Compound	Functional	Remark	Work of separation (WoS) [J/m2]
lithium tantalate (10−10) (lithium niobate structure) with an AgMg(110) overlayer	ML-r2SCAN+rVV10	this method failed a lab check	1.04
Mo-terminated molybdenum monocarbide (0001) (tungsten carbide structure) with a gallium(010) overlayer	ML-r2SCAN+rVV10	this method failed a lab check	3.34
aluminum phosphate (10−12) (berlinite structure) with a niobium(110) overlayer	ML-r2SCAN+rVV10	this method failed a lab check	1.41
pentatitanium trisilicide (10−10) (Mn5Si3 structure) with a cadmium(0001) overlayer	ML-r2SCAN+rVV10	this method failed a lab check	1.80
silica(101) (α-cristobalite structure) with a ruthenium(0001) overlayer	ML-r2SCAN+rVV10	this method failed a lab check	0.44
Ta-terminated ditantalum nitride (10−11) (ε-Fe2N structure) with a titanium aluminide (101) overlayer	ML-r2SCAN+rVV10	this method failed a lab check	4.07
zinc fluoride (110) (rutile structure) with a palladium(001) overlayer	ML-r2SCAN+rVV10	this method failed a lab check	0.78
boron oxide (01−11) (trigonal boria structure) with a titanium nitride (001) overlayer	ML-r2SCAN+rVV10	this method failed a lab check	0.40
Cu(001) on Nb-ended NbB2(0001) (aluminium diboride structure)	ML-r2SCAN+rVV10	this method failed a lab check	4.33
yttrium oxyfluoride (0001) (rhombohedral oxyfluoride structure) with a strontium(111) overlayer	ML-r2SCAN+rVV10	this method failed a lab check	0.42
CuAu(101) on PtCoO2(11−20) (delafossite structure)	ML-r2SCAN+rVV10	this method failed a lab check	2.01
ruthenium diboride (110) (ruthenium diboride structure) with a potassium(110) overlayer	ML-r2SCAN+rVV10	this method failed a lab check	1.47
aluminum fluoride (01−12) (rhombohedral trifluoride structure) with a potassium(110) overlayer	ML-r2SCAN+rVV10	this method failed a lab check	0.70
Co(0001) on Ga-ended Ti2GaC(0001) (211 MAX structure)	ML-r2SCAN+rVV10	this method failed a lab check	3.69
yttrium disilicate (110) (thortveitite structure) with a vanadium(110) overlayer	ML-r2SCAN+rVV10	this method failed a lab check	1.68
carbon(110) (diamond structure) with a niobium(110) overlayer	ML-r2SCAN+rVV10	this method failed a lab check	5.71
Mo-terminated trimolybdenum silicide (110) (A15 structure) with a platinum(001) overlayer	ML-r2SCAN+rVV10	this method failed a lab check	5.37
Ru(0001) on YSi(010) (CrB structure)	ML-r2SCAN+rVV10	this method failed a lab check	3.14
dimolybdenum nitride (101) (anti-anatase structure) with a copper(111) overlayer	ML-r2SCAN+rVV10	this method failed a lab check	2.90
Ca-terminated calcium titanate (010) (orthorhombic perovskite structure) with a nickel(111) overlayer	ML-r2SCAN+rVV10	this method failed a lab check	1.24
Bi(0001) on LaOCl(001) (matlockite structure)	ML-r2SCAN+rVV10	this method failed a lab check	0.24
Ca-terminated calcium zirconate (010) (orthorhombic perovskite structure) with a copper(111) overlayer	ML-r2SCAN+rVV10	this method failed a lab check	1.03
N-terminated ditantalum nitride (0001) (ε-Fe2N structure) with a thallium(0001) overlayer	ML-r2SCAN+rVV10	this method failed a lab check	0.89
Sc-terminated scandium diboride (0001) (aluminium diboride structure) with an yttrium(0001) overlayer	ML-r2SCAN+rVV10	this method failed a lab check	2.46
potassium chloride (110) (rock salt structure) with a tungsten(110) overlayer	ML-r2SCAN+rVV10	this method failed a lab check	0.54
N-terminated Ti3AlN(111) (antiperovskite structure) with a zinc(0001) overlayer	ML-r2SCAN+rVV10	this method failed a lab check	1.81
Ti-terminated Ti2SC(0001) (211 MAX structure) with a platinum(001) overlayer	ML-r2SCAN+rVV10	this method failed a lab check	6.10
B-terminated rhenium diboride (0001) (rhenium diboride structure) with a CuAu(101) overlayer	ML-r2SCAN+rVV10	this method failed a lab check	2.07
scandium nitride (001) (rock salt structure) with a niobium(110) overlayer	ML-r2SCAN+rVV10	this method failed a lab check	2.07
Au(111) on TiAl-ended Ti3AlC(001) (antiperovskite structure)	ML-r2SCAN+rVV10	this method failed a lab check	3.24
zinc metatitanate (0001) (ilmenite structure) with a molybdenum(110) overlayer	ML-r2SCAN+rVV10	this method failed a lab check	1.57
AgMg(110) on AlN(11−20) (wurtzite structure)	ML-r2SCAN+rVV10	this method failed a lab check	1.47